Estimates from a network trained on simulations for real and hypothetical materials

We ran ML-r2SCAN on Ca2Ge8Mn3Pd2Y4 in #148 and found that its Drude plasma energy ħΩ_p is 1.56 eV. We ran ML-r2SCAN on Mo2ScTi in #99 and found that its Drude plasma energy ħΩ_p is 3.81 eV. When Fe2MgSc6 in #157 is calculated with ML-r2SCAN, the Drude plasma energy ħΩ_p is 1.53 eV. We ran ML-r2SCAN on Au3Y2 in Immm and found that its Drude plasma energy ħΩ_p is 4.51 eV. When La2CoAu in P4/mmm is calculated with ML-r2SCAN, the Drude plasma energy ħΩ_p is 3.98 eV. We ran ML-r2SCAN on Mg3Ni2Si in #227 and found that its r2SCAN plasma frequency is 3.82 eV. We ran ML-r2SCAN on AuLaRhSi in #143 and found that its Drude plasma energy ħΩ_p is 2.25 eV. We ran ML-r2SCAN on Y3Ni4V2 in C2/m and found that its Drude plasma energy ħΩ_p is 2.03 eV. When InPd2Sr in #194 is calculated with ML-r2SCAN, the Drude plasma energy ħΩ_p is 5.48 eV. When Au2Mg6Mn3Ni6 in #167 is calculated with ML-r2SCAN, the Drude plasma energy ħΩ_p is 3.68 eV. When BiLa12P6Sb6 in #156 is calculated with ML-r2SCAN+rVV10, the Drude plasma energy ħΩ_p is 1.65 eV. We ran ML-r2SCAN on GeLaPPd in #129 and found that its Drude plasma energy ħΩ_p is 3.91 eV. We ran ML-r2SCAN on Ta3TiW4 in #6 and found that its Drude plasma energy ħΩ_p is 5.96 eV. When ZnNiAl in Pnma is calculated with ML-r2SCAN, the Drude plasma energy ħΩ_p is 5.82 eV. We ran ML-r2SCAN on La2Sn in #139 and found that its Drude plasma energy ħΩ_p is 2.71 eV. We ran ML-r2SCAN on Cu5InSe in #123 and found that its Drude plasma energy ħΩ_p is 5.28 eV.